glassy Si0.58Al0.25Ge0.17O1.875 was studied in ML-r²SCAN with HSE06's shift (remark: a learned potential made the glass; this method failed a lab check), where its estimated Tauc-plot optical bandgap equals 5.6 eV. glassy Ge0.44Sb0.16Te0.27S0.13 was studied in ML-r²SCAN with HSE06's shift (remark: a learned potential made the glass; this method failed a lab check), where its estimated Tauc-plot optical bandgap equals 0.4 eV. glassy Nb0.51Sc0.4Y0.09O2.01 was studied in ML-r²SCAN with HSE06's shift (remark: a learned potential made the glass; this method failed a lab check), where its estimated Tauc-plot optical bandgap equals 4.4 eV. glassy silicon boron aluminum oxynitride (B/(Si+B+Al) = 0.12, Al/(Si+B+Al) = 0.1, N/(N+O) = 0.11) was studied in ML-r²SCAN with HSE06's shift (remark: a learned potential made the glass; this method failed a lab check), where its estimated Tauc-plot optical bandgap equals 6.4 eV. glassy silicon aluminum calcium oxynitride (Al/(Si+Al+Ca) = 0.25, Ca/(Si+Al+Ca) = 0.15, N/(N+O) = 0.16) was studied in ML-r²SCAN with HSE06's shift (remark: a learned potential made the glass; this method failed a lab check), where its estimated Tauc-plot optical bandgap equals 5.9 eV. Within ML-r²SCAN with HSE06's shift, glassy B0.9Lu0.1O1.5 (remark: a learned potential made the glass; this method failed a lab check) is found to have an estimated Tauc-plot optical bandgap of 7.3 eV. Within ML-r²SCAN with HSE06's shift, glassy La0.37Ti0.33Al0.3O1.665 (remark: a learned potential made the glass; this method failed a lab check) is found to have an estimated Tauc-plot optical bandgap of 4.6 eV. amorphous La71Lu29 oxide was studied in ML-r²SCAN with HSE06's shift (remark: a learned potential made the glass; this method failed a lab check), where its estimated Tauc-plot optical bandgap equals 4.9 eV. glassy silicon hafnium boron oxynitride (Hf/(Si+Hf+B) = 0.15, B/(Si+Hf+B) = 0.1, N/(N+O) = 0.1) was studied in ML-r²SCAN with HSE06's shift (remark: a learned potential made the glass; this method failed a lab check), where its estimated Tauc-plot optical bandgap equals 5.6 eV. Within ML-r²SCAN with HSE06's shift, glassy Ge0.1Si0.48Te0.42 (remark: a learned potential made the glass; this method failed a lab check) is found to have an estimated Tauc-plot optical bandgap of 0.9 eV. Within ML-r²SCAN with HSE06's shift, glassy Sn0.59As0.41 (remark: a learned potential made the glass; this method failed a lab check) is found to have an estimated Tauc-plot optical bandgap of 0.3 eV. amorphous Hf77Ti15Al8 oxynitride with 50% N was studied in ML-r²SCAN with HSE06's shift (remark: a learned potential made the glass; this method failed a lab check), where its estimated Tauc-plot optical bandgap equals 3.1 eV. glassy Ga0.17Sb0.52Te0.31 was studied in ML-r²SCAN with HSE06's shift (remark: a learned potential made the glass; this method failed a lab check), where its estimated Tauc-plot optical bandgap equals 0.3 eV. Within ML-r²SCAN with HSE06's shift, glassy In0.16Ge0.4Se0.44 (remark: a learned potential made the glass; this method failed a lab check) is found to have an estimated Tauc-plot optical bandgap of 0.5 eV. Within ML-r²SCAN with HSE06's shift, glassy Si0.7Al0.19P0.07Mg0.04O1.9 (remark: a learned potential made the glass; this method failed a lab check) is found to have an estimated Tauc-plot optical bandgap of 7.0 eV. Within ML-r²SCAN with HSE06's shift, amorphous Zr29Hf28Te23Fe20 oxide (remark: a learned potential made the glass; this method failed a lab check) is found to have an estimated Tauc-plot optical bandgap of 4.0 eV. Within ML-r²SCAN with HSE06's shift, amorphous Si57Sr26K17 oxide (remark: a learned potential made the glass; this method failed a lab check) is found to have an estimated Tauc-plot optical bandgap of 5.9 eV. Within ML-r²SCAN with HSE06's shift, amorphous Al61Ba39 oxide (remark: a learned potential made the glass; this method failed a lab check) is found to have an estimated Tauc-plot optical bandgap of 5.1 eV. glassy Nb0.13Sb0.25Se0.62 was studied in ML-r²SCAN with HSE06's shift (remark: a learned potential made the glass; this method failed a lab check), where its estimated Tauc-plot optical bandgap equals 1.3 eV. Within ML-r²SCAN with HSE06's shift, glassy Ta0.51Zr0.35Sc0.14O2.185 (remark: a learned potential made the glass; this method failed a lab check) is found to have an estimated Tauc-plot optical bandgap of 4.8 eV. glassy In0.06Te0.1S0.84 was studied in ML-r²SCAN with HSE06's shift (remark: a learned potential made the glass; this method failed a lab check), where its estimated Tauc-plot optical bandgap equals 1.6 eV. Within ML-r²SCAN with HSE06's shift, amorphous Si16In40Se17Te27 (remark: a learned potential made the glass; this method failed a lab check) is found to have an estimated Tauc-plot optical bandgap of 0.6 eV. Within ML-r²SCAN with HSE06's shift, amorphous Sb21Hf5Te35S39 (remark: a learned potential made the glass; this method failed a lab check) is found to have an estimated Tauc-plot optical bandgap of 0.9 eV. glassy Zr0.51Hf0.22Y0.16Si0.11O1.92 was studied in ML-r²SCAN with HSE06's shift (remark: a learned potential made the glass; this method failed a lab check), where its estimated Tauc-plot optical bandgap equals 5.3 eV. glassy Sn0.75Ga0.14W0.11O2.04 was studied in ML-r²SCAN with HSE06's shift (remark: a learned potential made the glass; this method failed a lab check), where its estimated Tauc-plot optical bandgap equals 3.0 eV. amorphous Ta50Y39Si11 oxide was studied in ML-r²SCAN with HSE06's shift (remark: a learned potential made the glass; this method failed a lab check), where its estimated Tauc-plot optical bandgap equals 5.0 eV. Within ML-r²SCAN with HSE06's shift, amorphous Ti49P42Al9 oxide (remark: a learned potential made the glass; this method failed a lab check) is found to have an estimated Tauc-plot optical bandgap of 4.2 eV. glassy W0.34Si0.33La0.33O2.175 was studied in ML-r²SCAN with HSE06's shift (remark: a learned potential made the glass; this method failed a lab check), where its estimated Tauc-plot optical bandgap equals 4.5 eV. glassy In0.41Y0.28Te0.31 was studied in ML-r²SCAN with HSE06's shift (remark: a learned potential made the glass; this method failed a lab check), where its estimated Tauc-plot optical bandgap equals 1.3 eV. Within ML-r²SCAN with HSE06's shift, glassy Y0.53Hf0.21Si0.15Nb0.11O1.79 (remark: a learned potential made the glass; this method failed a lab check) is found to have an estimated Tauc-plot optical bandgap of 4.7 eV. amorphous Mg89Nb11 oxide was studied in ML-r²SCAN with HSE06's shift (remark: a learned potential made the glass; this method failed a lab check), where its estimated Tauc-plot optical bandgap equals 4.4 eV. glassy Zr0.44Ti0.34P0.22O2.11 was studied in ML-r²SCAN with HSE06's shift (remark: a learned potential made the glass; this method failed a lab check), where its estimated Tauc-plot optical bandgap equals 4.4 eV.